{"formula": "tetragonal KCoO2", "sg": "I-42d, no. 122", "xc": "ML-r²SCAN+U and HSE06", "ionic dielectric constant ε_ion": 8.7}
{"formula": "Cs2Cu2HfSe4", "sg": "P42/mcm", "xc": "ML-r²SCAN+rVV10 shifted to the HSE06 gap", "predicted offset of the absorption onset above the band gap [eV]": 0.411}